Predictions of a model fitted to DFT for possibly hypothetical materials (not simulated directly)

| formula | symmetry | case | theory | remark | result |
|---|---|---|---|---|---|
| tetragonal CaMg₄MnCd₄Se₁₀ | No. 123 | temperature: 300 | ML-r2SCAN+rVV10 | - | mean κ_lat at 300 K with no phonon–isotope scattering (r2SCAN phonon BTE) 2.4 W m⁻¹ K⁻¹ |
| amorphous SiO₂/HfO₂ with a mixed-oxide dipole layer (75% Ta, 25% W) | - | - | ML-r²SCAN | a learned potential made the glass; this method failed a lab check; the HfO2 is largely crystalline | threshold voltage shift -0.23 V |
| (210) orthorhombic La₂Ir₃Ge₅ surface | No. 72 | - | ML-r²SCAN | - | WF 3.9 eV |
| ScRhIrAl | F-43m | (110) surface | ML-RPBE | - | RPBE E_ad(CO) -2.0 eV |
| α-W | - | dilute Ba solute | ML-r²SCAN | - | impurity solution energy relative to its pure element 7.3 eV |
| Pt(111) on a Ta-ended TaN(101̄2) (tungsten carbide type) substrate | - | - | ML-r2SCAN+rVV10 | this method failed a lab check | work of interfacial separation per unit area 5.3 J m⁻² |
| tetragonal Sn₂TiO₆ | No. 136 | neutral vacant O site (Va_{O}), O-rich | ML-r2SCAN+U | - | formation enthalpy 4.3 eV |
| CoIr/a-SiO₂ interface | - | - | ML-r²SCAN | a learned potential made the glass | rigid work of separation 0.8 J m⁻² |
| Sb | R-3m | dilute S solute | ML-r2SCAN+rVV10 | - | impurity solution energy relative to its pure element 0.2 eV |
| largely disordered LaNi/a-HfO₂ interface, with 4.5 interfacial O atoms per nm² | - | - | ML-r²SCAN | a learned potential made the glass; this method failed a lab check | eWF 3.4 eV |
| WC-type MoP(101̄0)/cubic Li₃Sb(111) interface | - | - | ML-r2SCAN+rVV10 | this method failed a lab check | interface separation energy 1.1 J m⁻² |
| NaTlPb2Cl6 | R3 | (0001) surface | ML-r2SCAN+rVV10 | - | surface energy per unit area 0.2 J m⁻² |